ML-RPBE predicts that the (121) surface of HgZnAs2 (space group P42/m) has an adsorption energy of H by RPBE of 0.26 eV. ML-r²SCAN predicts that the (100) facet of scandium titanium nitride ScTi5N4 (space group C2/m) has an adsorption energy of Cl by r2SCAN of -3.01 eV.